Values estimated by a neural network for real and hypothetical materials (not first-principles results)

[ML-hybrid DFT (HSE06)] monoclinic Tm4Li3Na3O9 (#11): low-frequency dielectric constant = 14.6
[ML-r²SCAN+U, with HSE06's ε∞] ScCrO3 (Pnma): low-frequency dielectric constant = 19.6
[ML-r²SCANh] orthorhombic copper cadmium germanium sulfide (#31): low-frequency dielectric constant = 9.4
[ML-DFT (r2SCAN)] monoclinic CdK2O2 (#14): low-frequency dielectric constant = 9.2
[ML-r²SCAN and r²SCAN+rVV10] tetragonal barium chloride fluoride (#129): low-frequency dielectric constant = 8.1
[ML-DFT (r2SCAN)] monoclinic RhSc3S6 (#15): low-frequency dielectric constant = 19.4
[ML-hybrid DFT (HSE06)] Mg2SiO4 (P4122): low-frequency dielectric constant = 8.3
[ML-DFT (r2SCAN)] rhombohedral BiYCa2O6 (#148): low-frequency dielectric constant = 18.8
[ML-r²SCAN+U and HSE06] tetragonal PdFe2F6 (#136): low-frequency dielectric constant = 6.41
[ML-DFT (r2SCAN)] Ba2Zn2O2SSe (P3m1): low-frequency dielectric constant = 11.6
[ML-PBE0] monoclinic sodium antimonate (#12): low-frequency dielectric constant = 8.0
[ML-hybrid DFT (HSE06)] orthorhombic Li5NIBr (#44): low-frequency dielectric constant = 8.8
[ML-DFT (r2SCAN)] trigonal Pb3NaIO7 (#156): low-frequency dielectric constant = 27.0
[ML-DFT (r2SCAN)] monoclinic zinc pyroarsenate (#12): low-frequency dielectric constant = 15.1
[ML-r²SCAN and r²SCAN+rVV10] tetragonal Li2Rb2SeS (#99): low-frequency dielectric constant = 7.8
[ML-r²SCAN and r²SCAN+rVV10] orthorhombic HgBaTe2 (#62): low-frequency dielectric constant = 19.3
[ML-r²SCAN+U, with HSE06's ε∞] cubic MgCu2O4 (#227): low-frequency dielectric constant = 11.5
[ML-r²SCAN+U and HSE06] orthorhombic TiNiK2O4 (#29): low-frequency dielectric constant = 8.5
[ML-r²SCAN+U and HSE06] orthorhombic dicalcium ferrite (#46): low-frequency dielectric constant = 17.3
[ML-DFT (r2SCAN)] tetragonal lanthanum(III) tungstate (#113): low-frequency dielectric constant = 7.5
[ML-HSEsol] CdTe2 (Pa-3): low-frequency dielectric constant = 19.8
[ML-r²SCAN and r²SCAN+rVV10] monoclinic AsS4 (#15): low-frequency dielectric constant = 5.91
[ML-r²SCAN0] orthorhombic ZrCdLi2F8 (#62): low-frequency dielectric constant = 8.4
[ML-DFT (r2SCAN)] orthorhombic CrZrCsO4 (#33): low-frequency dielectric constant = 12.6
[ML-r²SCAN+U] cubic TiOTe (#198): low-frequency dielectric constant = 42.0
[ML-r²SCAN and r²SCAN+rVV10] orthorhombic TbAsS4 (#16): low-frequency dielectric constant = 10.0
[ML-r²SCAN+U and HSE06] monoclinic VTi4CaCs2O11 (#14): low-frequency dielectric constant = 13.3
[ML-r²SCAN and r²SCAN+rVV10] monoclinic NpLi3S4 (#9): low-frequency dielectric constant = 17.4
[ML-PBEsol+U] orthorhombic TlEuO3 (#62): low-frequency dielectric constant = 26.7
[ML-DFT (r2SCAN)] Co3Si2Ge5S3 (C2): low-frequency dielectric constant = 25.8
[ML-DFT (r2SCAN)] trigonal TiBaTeO6 (#163): low-frequency dielectric constant = 13.1
[ML-HSEsol] orthorhombic TaInTl2S5 (#62): low-frequency dielectric constant = 37.8